Machine-learning estimates for known or invented materials (not simulated directly).

Formula	Symmetry	Theory	Ideal solar cell efficiency η (thickness L = 0.5 μm, direct absorption) [%]
Be2Cs2ErScSe6	Pnma	ML-r²SCAN+rVV10 shifted to the HSE06 gap	4.8